Estimates, from a fitted model

# ML-estimated energy gap [eV]
YSb0.75Si0.25S is 1.16
Rb3Tb10Re4F21 is 1.34
Ag2PtPbF10 is 2.32
K5Ti6AgSe27 is 1.17
Tl0.94In0.8Sn0.06Se2 is 1.63
Ba2.4Hg0.6Dy2P4S16 is 3.01
Ge3Bi1.84La0.16O6 [R-3m, rhombohedral] is 2.24
ZnTi0.06As0.94 is 0.95
Cd0.44Zn0.56Se is 2.13
In0.9F0.1TeRh is 0.57
GaCoO3 is 2.10
Sn3MoO6 [C2/c, monoclinic] is 2.32
Mg2.82Sr0.18N2 is 3.01
Tb0.9Ga3.1Se6 is 2.23
Ca2.73In0.18P0.15N1.85 is 1.75
Cu0.1625Ag0.4875Bi0.45I2 is 1.51